# ML estimates for known or invented materials

When melt-quenched amorphous (ZrO₂)₀.₈₅₁(Al₂O₃)₀.₁₀₃(B₂O₃)₀.₀₄₆ is calculated with ML-r²SCAN (remark: a learned potential made the glass), the εs is 19.7.
We ran ML-r²SCAN on melt-quenched amorphous (Al₂O₃)₀.₁₉₇(ZrO₂)₀.₃₅₅(SiO₂)₀.₃₂₉(La₂O₃)₀.₁₁₈ (remark: a learned potential made the glass) and found that its εs is 13.5.
When amorphous Se67B18La15 oxynitride with 13% N is calculated with ML-r²SCAN (remark: a learned potential made the glass), the εs is 10.6.
When amorphous N95Zn5 oxynitride with 41% N is calculated with ML-r²SCAN (remark: a learned potential made the glass), the εs is 6.46.
When melt-quenched amorphous (HfO₂)₀.₉₆(SiO₂)₀.₀₄ is calculated with ML-r²SCAN (remark: a learned potential made the glass), the εs is 18.5.
When melt-quenched amorphous (ZnO)₀.₅₆(SnO₂)₀.₃(SiO₂)₀.₁(TiO₂)₀.₀₄ is calculated with ML-r²SCAN (remark: a learned potential made the glass), the εs is 13.4.
We ran ML-r²SCAN on melt-quenched amorphous In₁₅As₂₈Se₅₇ (remark: a learned potential made the glass) and found that its εs is 15.5.
We ran ML-r²SCAN on melt-quenched amorphous (WO₃)₀.₉₂₅(In₂O₃)₀.₀₇₅ (remark: a learned potential made the glass) and found that its εs is 10.9.
When melt-quenched amorphous Ga₃₀Ge₁₈P₅₂ is calculated with ML-r²SCAN (remark: a learned potential made the glass), the εs is 15.2.
When amorphous Hf86Si14 oxide is calculated with ML-r²SCAN (remark: a learned potential made the glass), the εs is 16.4.
When melt-quenched amorphous Sn₃₂Mg₅Si₂₀Se₄₃ is calculated with ML-r²SCAN (remark: a learned potential made the glass), the εs is 18.9.
We ran ML-r²SCAN on amorphous Hf69Al17Zr14 oxide (remark: a learned potential made the glass) and found that its εs is 18.3.
When amorphous Sb22Ge12S66 is calculated with ML-r²SCAN (remark: a learned potential made the glass), the εs is 12.0.
When melt-quenched amorphous (ZnO)₀.₈₈₉(B₂O₃)₀.₁₁₁ is calculated with ML-r²SCAN (remark: a learned potential made the glass), the εs is 10.8.
We ran ML-r²SCAN on melt-quenched amorphous Zr₀.₇₄La₀.₂₆O₁.₀₇₅N₀.₅₃ (remark: a learned potential made the glass) and found that its εs is 27.3.
We ran ML-r²SCAN on melt-quenched amorphous In₉Ge₁₇P₁₃Se₆₁ (remark: a learned potential made the glass) and found that its εs is 11.0.
When melt-quenched amorphous Al₉Se₉₁ is calculated with ML-r²SCAN (remark: a learned potential made the glass), the εs is 8.5.
We ran ML-r²SCAN on amorphous Ge21P9Se37Sn33 (remark: a learned potential made the glass) and found that its εs is 31.6.
We ran ML-r²SCAN on amorphous C61Hf30H9 at 2.418 g/cm³ (remark: a learned potential made the glass) and found that its εs is 16.5.
When a-Al₇₃Si₂₇ is calculated with ML-r²SCAN (remark: a learned potential made the glass), the εs is 15.1.
We ran ML-r²SCAN on melt-quenched amorphous (Al₂O₃)₀.₅₀₄(HfO₂)₀.₃₃₁(SiO₂)₀.₁₆₅ (remark: a learned potential made the glass) and found that its εs is 10.1.
We ran ML-r²SCAN on amorphous Ag69P20B11 oxynitride with 59% N (remark: a learned potential made the glass) and found that its εs is 15.5.
We ran ML-r²SCAN on melt-quenched amorphous (HfO₂)₀.₇₅₄(Al₂O₃)₀.₁₄₃(TiO₂)₀.₀₅₇(SiO₂)₀.₀₄₆ (remark: a learned potential made the glass) and found that its εs is 16.2.
When melt-quenched amorphous Hf₀.₇₂Si₀.₂₈O₀.₉₁₈N₀.₇₂₁ is calculated with ML-r²SCAN (remark: a learned potential made the glass), the εs is 18.4.
When melt-quenched amorphous (ZrO₂)₀.₅₈₈(SiO₂)₀.₃₈₁(Ta₂O₅)₀.₀₃₁ is calculated with ML-r²SCAN (remark: a learned potential made the glass), the εs is 13.5.
We ran ML-r²SCAN on melt-quenched amorphous In₃₀Ge₁₃Se₅₇ (remark: a learned potential made the glass) and found that its εs is 18.1.
We ran ML-r²SCAN on melt-quenched amorphous Mo₂₉In₈Sb₃₉Te₂₄ (remark: a learned potential made the glass) and found that its εs is 25.9.
We ran ML-r²SCAN on amorphous Ge24In13S32Hf31 (remark: a learned potential made the glass) and found that its εs is 22.2.
When melt-quenched amorphous (HfO₂)₀.₇₀₁(Nb₂O₅)₀.₁₅₆(La₂O₃)₀.₁₄₃ is calculated with ML-r²SCAN (remark: a learned potential made the glass), the εs is 21.3.
When melt-quenched amorphous (Ta₂O₅)₀.₆₅₅(GeO₂)₀.₂₇₆(In₂O₃)₀.₀₆₉ is calculated with ML-r²SCAN (remark: a learned potential made the glass), the εs is 16.1.
We ran ML-r²SCAN on melt-quenched amorphous (GeO₂)₀.₅₇(SiO₂)₀.₃₉(TiO₂)₀.₀₄ (remark: a learned potential made the glass) and found that its εs is 4.92.
We ran ML-r²SCAN on melt-quenched amorphous In₁₅Si₉Se₇₆ (remark: a learned potential made the glass) and found that its εs is 11.7.